# Predictions of a model fitted to DFT

ML-r²SCAN run on Ti3Cd/amorphous HfSiO4 gate stack (remark: a learned potential made the glass; this method failed a lab check) finished: metal gate effective work function = 3.9 eV
ML-r²SCAN run on crystalline Ni3Ru/amorphous ZrO2 gate stack, interfacial oxygen 7 nm⁻² (remark: a learned potential made the glass; this method failed a lab check) finished: metal gate effective work function = 5.5 eV
ML-r²SCAN run on Os3Ru/amorphous HfSiO4 gate stack, interfacial oxygen 7 nm⁻² (remark: a learned potential made the glass; this method failed a lab check) finished: metal gate effective work function = 5.8 eV
ML-r²SCAN run on crystalline Zr3Sc on amorphous Al2O3 with 2 O/nm² between them (remark: a learned potential made the glass; this method failed a lab check) finished: metal gate effective work function = 3.5 eV
ML-r²SCAN run on crystalline AlTc/amorphous HfO2 gate stack, interfacial oxygen 7 nm⁻² (remark: a learned potential made the glass; this method failed a lab check) finished: metal gate effective work function = 4.3 eV
ML-r²SCAN run on crystalline WAlC2/amorphous Al2O3 gate stack, interfacial oxygen 4.5 nm⁻² (remark: a learned potential made the glass; this method failed a lab check) finished: metal gate effective work function = 4.1 eV
ML-r²SCAN run on InRu/amorphous ZrO2 gate stack (remark: a learned potential made the glass; this method failed a lab check) finished: metal gate effective work function = 4.0 eV
ML-r²SCAN run on In3Pd/amorphous Al2O3 gate stack (remark: a learned potential made the glass; this method failed a lab check) finished: metal gate effective work function = 4.0 eV
ML-r²SCAN run on crystalline Ti3Hf/amorphous ZrO2 gate stack, interfacial oxygen 2 nm⁻² (remark: a learned potential made the glass; this method failed a lab check) finished: metal gate effective work function = 3.5 eV
ML-r²SCAN run on W3Ca/amorphous SiO2 gate stack (remark: a learned potential made the glass; this method failed a lab check) finished: metal gate effective work function = 3.1 eV
ML-r²SCAN run on crystalline Hf3Nb/amorphous Al2O3 gate stack (remark: a learned potential made the glass; this method failed a lab check) finished: metal gate effective work function = 3.7 eV
ML-r²SCAN run on Hf3Ca/amorphous HfO2 gate stack (remark: a learned potential made the glass; this method failed a lab check) finished: metal gate effective work function = 3.3 eV
ML-r²SCAN run on crystalline NbRu/amorphous SiO2 gate stack (remark: a learned potential made the glass; this method failed a lab check) finished: metal gate effective work function = 4.2 eV
ML-r²SCAN run on crystalline NbPt/amorphous HfO2 gate stack, interfacial oxygen 4.5 nm⁻² (remark: a learned potential made the glass; this method failed a lab check) finished: metal gate effective work function = 4.5 eV
ML-r²SCAN run on crystalline TiZrC2 on amorphous SiO2 (remark: a learned potential made the glass; this method failed a lab check) finished: metal gate effective work function = 4.4 eV
ML-r²SCAN run on crystalline Ni3Pd/amorphous HfSiO4 gate stack, interfacial oxygen 2 nm⁻² (remark: a learned potential made the glass; this method failed a lab check) finished: metal gate effective work function = 5.4 eV